Surrogate-model predictions

Compound, Functional, Remark, Work of separation [J/m²]
Fm-3m Al(100) on Pnnm FeP2(101), ML-r²SCAN+rVV10, this method failed a lab check: work of separation, 2.67
MoP(0001) on top of Ta5Ge3(101), ML-r²SCAN+rVV10, -, 4.68
SrRuO3(010) on top of TbMg(100), ML-r²SCAN+rVV10, -, 5.78
Tm(0001) on top of KDyS2(0001), ML-r²SCAN+rVV10, this method failed a lab check: work of separation, 0.33
CoSn(10-10) on top of Ni2Si(101), ML-r²SCAN+rVV10, -, 3.1
Pm-3m VIr3(110) on Immm Nb3B4(001), ML-r²SCAN+rVV10, -, 5.08
BaNiF6(11-20) on top of Bi2Se3(0001), ML-r²SCAN+rVV10, -, 0.22
Ta2AlC(0001) on top of Li(110), ML-r²SCAN+rVV10, -, 2.47
LaCu2(10-10) on top of Bi2O2Te(103), ML-r²SCAN+rVV10, this method failed a lab check: work of separation, 1.91
La(001) coating on Mo2C(101), ML-r²SCAN+rVV10, "this method has passed no lab check, and failed one on pairs that react", 3.3
P63/mmc MoTe2(0001) on P63/m PrBr3(10-11), ML-r²SCAN+rVV10, -, 0.18
NbSe2(0001) on top of Li2PdO2(011), ML-r²SCAN+rVV10, this method failed a lab check: work of separation, 0.52
HfRu(110) on top of Cd(10-11), ML-r²SCAN+rVV10, -, 2.5
Pm-3m ScPd3(111) on F-43m BP(111)B, ML-r²SCAN+rVV10, this method failed a lab check: work of separation, 2.57
Nb3S4(10-10) on top of HfTe2(0001), ML-r²SCAN+rVV10, -, 0.94
Pmc21 AlGaN2(010) [wurtzite (10-10)] on P42/mmc PtS(112), ML-r²SCAN+rVV10, -, 1.73